These calculated values have been blurred a little, so none is exact.

The entry for P dissolved in Ni at 450 K records the approximate DFT (r2SCAN) segregation energy at the most favourable site as about -0.9 eV.
With the approximate DFT (r2SCAN) functional, the segregation energy at the most favourable site for Na dissolved in Au at 400 K works out to about -0.52 eV.
For Si dissolved in Co at 700 K, approximate DFT (r2SCAN) gives the segregation energy at the most favourable site as about -0.5 eV.
With exchange and correlation described by approximate DFT (r2SCAN), the segregation energy at the most favourable site for Sc dissolved in Ni at 850 K is about -1.11 eV.
For a system consisting of Sc in Rh at 450 K, the approximate DFT (r2SCAN) segregation energy at the most favourable site is about -0.7 eV.
In the approximate DFT (r2SCAN) description of Si dissolved in Ti at 400 K, the segregation energy at the most favourable site is -0.1 eV.
The segregation energy at the most favourable site for Fe in Ru at 800 K, according to approximate DFT (r2SCAN), is about -0.99 eV.
[approximate DFT (r2SCAN)] The segregation energy at the most favourable site for F dissolved in Ag at 850 K is -0.96 eV.
For Ru in W at 700 K, the segregation energy at the most favourable site at the approximate DFT (r2SCAN) level of theory is -1.80 eV.
Approximate DFT (r2SCAN) puts the segregation energy at the most favourable site for Zr dissolved in Pt at 850 K at -0.2 eV.
Evaluating the segregation energy at the most favourable site for Zr dissolved in Co at 450 K with approximate DFT (r2SCAN) gives -1.97 eV.
The approximate DFT (r2SCAN) number for the segregation energy at the most favourable site of Fe in Cu at 450 K is about -0.09 eV.
The short answer is that the approximate DFT (r2SCAN) segregation energy at the most favourable site for Co dissolved in Ir at 500 K is -0.50 eV.
Based on approximate DFT (r2SCAN), the segregation energy at the most favourable site for Cd in Cu at 700 K is estimated at -0.6 eV.
For reference, the approximate DFT (r2SCAN) segregation energy at the most favourable site for Cl dissolved in Cu at 650 K is about -1.53 eV.
The segregation energy at the most favourable site for Y dissolved in Ru at 700 K, according to approximate DFT (r2SCAN), is -1.62 eV.
